Y2NiOsAl [Imm2] was studied in ML-DFT (r2SCAN), where its shear modulus equals 41 GPa.
Mg4SiS2 [I4/mmm] was studied in ML-DFT (r2SCAN), where its shear modulus equals 34 GPa.
KGd(CO3)2 [R-3] was studied in ML-DFT (r2SCAN), where its shear modulus equals 21 GPa.
Within ML-DFT (r2SCAN), Zn3InGa6Fe3Sn [R-3] is found to have a shear modulus of 43 GPa.
Within ML-r²SCAN+D4, GeNb4Cl2 [P-3m1] is found to have a shear modulus of 26 GPa.
Sr2Mg4Zn7FeAg [P1] was studied in ML-DFT (r2SCAN), where its shear modulus equals 22 GPa.
K3NaOsO6 [P1] was studied in ML-r²SCAN+rVV10, where its shear modulus equals 22 GPa.
Ba4Sr4As3C3O20 [Cmme] was studied in ML-DFT (r2SCAN), where its shear modulus equals 35 GPa.